# Estimates from a network trained on simulations for known or invented materials

[ML-DFT-r2SCAN] In3Ag4Pt16 (P-1, no. 2): interband ε2 (1.5 eV) = 34.1
[ML-DFT-r2SCAN] Zr4SnSb (I4mm, no. 107): interband ε2 (1.5 eV) = 24.0
[ML-DFT-r2SCAN] YTi2InSnAs (R-3, no. 148): interband ε2 (1.5 eV) = 21.4
[ML-r2SCAN+rVV10] SrLa2CuO (P4/mmm, no. 123): interband ε2 (1.5 eV) = 15.9
[ML-DFT-r2SCAN] ScSnZr2O (P4/mmm): interband ε2 (1.5 eV) = 18.9
[ML-DFT-r2SCAN] PdGe13Si17P (P1, no. 1): interband ε2 (1.5 eV) = 7.0
[ML-DFT-r2SCAN] Mn6SnRu (P31m, no. 157): interband ε2 (1.5 eV) = 27.5
[ML-DFT-r2SCAN] ScCu2Zn2 (P21/m, no. 11): interband ε2 (1.5 eV) = 24.6
[ML-DFT-r2SCAN] La6Y3Ti2S14 (C2/m, no. 12): interband ε2 (1.5 eV) = 3.10
[ML-DFT-r2SCAN] LaPt4CuGa2 (R-3m, no. 166): interband ε2 (1.5 eV) = 28.5
[ML-DFT-r2SCAN] Hf3RuAl3Ge2 (P-62m, no. 189): interband ε2 (1.5 eV) = 23.0
[ML-DFT-r2SCAN] TaMo3Se2S6 (R3m, no. 160): interband ε2 (1.5 eV) = 2.04
[ML-DFT-r2SCAN] TaNb2Lu2Mo4 (C2/m, no. 12): interband ε2 (1.5 eV) = 30.9
[ML-DFT-r2SCAN] Sr2Al7Ge (P-4m2, no. 115): interband ε2 (1.5 eV) = 25.0
[ML-DFT-r2SCAN] LaRh9Al3 (C2/m, no. 12): interband ε2 (1.5 eV) = 38.1
[ML-DFT-r2SCAN] Pd14ZnAl (P4/mmm, no. 123): interband ε2 (1.5 eV) = 27.5
[ML-DFT-r2SCAN] Mn8Al3Re3Ge2 (P-31m, no. 162): interband ε2 (1.5 eV) = 28.3
[ML-DFT-r2SCAN] Y2NiGa10 (I4/mmm): interband ε2 (1.5 eV) = 37.3
[ML-DFT-r2SCAN] TiPd6Cu (Fm-3m, no. 225): interband ε2 (1.5 eV) = 42.8
[ML-r2SCAN+rVV10] Y6AsTe3Se2 (C2/m, no. 12): interband ε2 (1.5 eV) = 8.3
[ML-DFT-r2SCAN] Ca2Pt4GeAs3 (P-4m2): interband ε2 (1.5 eV) = 18.3
[ML-DFT-r2SCAN] Pt4Ag4Ga (C2/m, no. 12): interband ε2 (1.5 eV) = 20.2
[ML-DFT-r2SCAN] RhAg2Ga8 (C2/m): interband ε2 (1.5 eV) = 40.1
[ML-DFT-r2SCAN] SnNiCu2Zn (P21/m): interband ε2 (1.5 eV) = 21.5